Q: What does ML-r²SCAN+rVV10 give for the (100) surface of GeAs [Cmc21]?
A: The ionization potential is 5.3 eV.

Task: estimate the ML-HSE result for the B<sub>O</sub> defect in strontium metasilicate (SrSiO<sub>3</sub>) [P-1] (remark: further charges may be stable).
Answer: transition level above valence band (0/-1) 3.8 eV

Q: What does ML-r²SCAN+U give for MnScMoO<sub>4</sub> [Imma]?
A: The bulk modulus is 161 GPa.

Task: estimate the ML-r²SCAN result for Al and Mo on each other's sites in AlMo4Se8 [F-43m] (charge: 0).
Answer: energy to exchange two nearby atoms 2.9 eV

Task: estimate the ML-r²SCAN result for a Zr<sub>2</sub>CoB<sub>6</sub>(010) slab [Pbam].
Answer: work function 4.7 eV

Q: What does ML-r²SCAN+rVV10 give for N<sub>8</sub>H<sub>12</sub>O<sub>2</sub> [Immm]?
A: The hole mass is 4 m_e.

Task: estimate the ML-r²SCAN result for Y<sub>2</sub>AuAs [Cmcm].
Answer: plasma frequency 2.9 eV

Q: What does ML-r²SCAN give for AgPb<sub>3</sub>OF<sub>4</sub> [P1]?
A: The hole mass is 4 m_e.